Surrogate-model predictions

With ML-estimated DFT-HSE06, we obtain for B on Ga's site next to La on Ga's site in zinc-blende GaAs (F-43m) a complex binding energy for neutral defects (energy released on pairing) of 0.28 eV.
Calculations on substitutional nitrogen on the oxygen site adjacent to substitutional beryllium on the indium site ($\mathrm{N_{O}}$–$\mathrm{Be_{In}}$) in bixbyite indium oxide with ML-predicted DFT-HSE06 yield a complex binding energy for $\mathrm{Be_{In}}^{-}$ + $\mathrm{N_{O}}^{2+}$ ⇌ ($\mathrm{Be_{In}}$-$\mathrm{N_{O}}$)$^{+}$ (energy released on pairing) of 2.08 eV.
Calculations on copper at an interstitial site adjacent to substitutional lithium on the germanium site ($\mathrm{Cu_{i}}$–$\mathrm{Li_{Ge}}$) in rutile germanium dioxide with ML-DFT-HSE06 yield a complex binding energy for $\mathrm{Li_{Ge}}^{0}$ + $\mathrm{Cu_{i}}^{2+}$ ⇌ ($\mathrm{Li_{Ge}}$-$\mathrm{Cu_{i}}$)$^{2+}$ (energy released on pairing) of 1.95 eV.
Calculations on nitrogen at an interstitial site adjacent to substitutional scandium on the aluminum site ($\mathrm{N_{i}}$–$\mathrm{Sc_{Al}}$) in rhombohedral lanthanum aluminate with ML-DFT-HSE06 yield a complex binding energy for Fermi level at the valence band maximum (energy released on pairing) of 0.15 eV.